## La2HfN2Te2 (I4/mmm)
ML-r²SCAN results
E_coh (SOC): 5.71 eV per atom

## NaSc(CO3)F2 (Pnma)
ML-r²SCAN results
max. phonon frequency: 1662 cm-1

## HfDyIr6 (P-3m1)
ML-r²SCAN results
elastic stiffness C44: 128.8 GPa

## V7PdSi8 (P-1)
ML-r²SCAN results
vibrational free energy F_vib at T = 1000 K: -249 meV atom⁻¹

## TiV2Co9 (P4/mmm)
ML-r²SCAN results
energy width ΔE of the hyperbolic window: 0.000 eV

## Ca3Ac28Nb7Ir35N4 (P3m1)
ML-r²SCAN results
maximum plasma frequency: 2.07 eV

## ZnAuSi (Pnma), neutral zinc monovacancy, Zn-rich
ML-r²SCAN results
unrelaxed defect formation energy: 0.93 eV

## Ce2SiO5 (P-4)
ML-r²SCAN+U results
vibrational free energy F_vib at T = 600 K: -49 meV atom⁻¹